Estimates from a network trained on simulations for possibly hypothetical materials:

1. NaCoF4 (P-1): ML-r²SCAN+U shifted to the HSE06 gap n(0) 1.524
2. HfMoO4 (C2/m): ML-r²SCAN+rVV10 shifted to the HSE06 gap n(0) 2.37